# Values estimated by a neural network for real and hypothetical materials (not calculations)

aluminum containing dissolved gold at 650 kelvin
functional: ML-r2SCAN
Gibbs free energy of grain boundary segregation: -0.44 eV

platinum containing dissolved indium at 450 kelvin
functional: ML-r2SCAN
Gibbs free energy of grain boundary segregation: -0.20 eV

copper containing dissolved technetium at 900 kelvin
functional: ML-r2SCAN
Gibbs free energy of grain boundary segregation: -0.29 eV

molybdenum containing dissolved cobalt at 600 kelvin
functional: ML-r2SCAN
Gibbs free energy of grain boundary segregation: -1.05 eV

Tc in Ir at 750 K
functional: ML-r2SCAN
Gibbs free energy of grain boundary segregation: -0.06 eV

copper containing dissolved scandium at 900 kelvin
functional: ML-r2SCAN
Gibbs free energy of grain boundary segregation: -0.78 eV

titanium containing dissolved thallium at 850 kelvin
functional: ML-r2SCAN
Gibbs free energy of grain boundary segregation: -0.33 eV

platinum containing dissolved osmium at 600 kelvin
functional: ML-r2SCAN
Gibbs free energy of grain boundary segregation: 0.01 eV

rhodium containing dissolved antimony at 550 kelvin
functional: ML-r2SCAN
Gibbs free energy of grain boundary segregation: -0.68 eV

copper containing dissolved indium at 450 kelvin
functional: ML-r2SCAN
Gibbs free energy of grain boundary segregation: -0.57 eV

Ir in Al at 650 K
functional: ML-r2SCAN
Gibbs free energy of grain boundary segregation: -0.63 eV

I in Au at 550 K
functional: ML-r2SCAN
Gibbs free energy of grain boundary segregation: -0.71 eV

copper containing dissolved antimony at 800 kelvin
functional: ML-r2SCAN
Gibbs free energy of grain boundary segregation: -0.71 eV

cobalt containing dissolved palladium at 450 kelvin
functional: ML-r2SCAN
Gibbs free energy of grain boundary segregation: -0.32 eV

nickel containing dissolved carbon at 450 kelvin
functional: ML-r2SCAN
Gibbs free energy of grain boundary segregation: -0.82 eV

palladium containing dissolved bismuth at 800 kelvin
functional: ML-r2SCAN
Gibbs free energy of grain boundary segregation: -0.38 eV

copper containing dissolved beryllium at 750 kelvin
functional: ML-r2SCAN
Gibbs free energy of grain boundary segregation: -0.40 eV

gold containing dissolved mercury at 450 kelvin
functional: ML-r2SCAN
Gibbs free energy of grain boundary segregation: -0.27 eV

Hg in Mo at 600 K
functional: ML-r2SCAN
Gibbs free energy of grain boundary segregation: -1.28 eV

tungsten containing dissolved gallium at 550 kelvin
functional: ML-r2SCAN
Gibbs free energy of grain boundary segregation: -1.01 eV

nickel containing dissolved hydrogen at 900 kelvin
functional: ML-r2SCAN
Gibbs free energy of grain boundary segregation: -0.26 eV

Tl in Co at 500 K
functional: ML-r2SCAN
Gibbs free energy of grain boundary segregation: -0.93 eV

cobalt containing dissolved hydrogen at 600 kelvin
functional: ML-r2SCAN
Gibbs free energy of grain boundary segregation: -0.22 eV

Ta in Ti at 750 K
functional: ML-r2SCAN
Gibbs free energy of grain boundary segregation: -0.21 eV

ruthenium containing dissolved oxygen at 800 kelvin
functional: ML-r2SCAN
Gibbs free energy of grain boundary segregation: -1.42 eV

gold containing dissolved selenium at 600 kelvin
functional: ML-r2SCAN
Gibbs free energy of grain boundary segregation: -0.47 eV

Sb in Pd at 600 K
functional: ML-r2SCAN
Gibbs free energy of grain boundary segregation: -0.36 eV

silver containing dissolved antimony at 450 kelvin
functional: ML-r2SCAN
Gibbs free energy of grain boundary segregation: -0.19 eV

Re in Cu at 700 K
functional: ML-r2SCAN
Gibbs free energy of grain boundary segregation: -0.26 eV

Hf solute in hcp Co at 700 K
functional: ML-r2SCAN
Gibbs free energy of grain boundary segregation: -0.67 eV

platinum containing dissolved magnesium at 650 kelvin
functional: ML-r2SCAN
Gibbs free energy of grain boundary segregation: 0.04 eV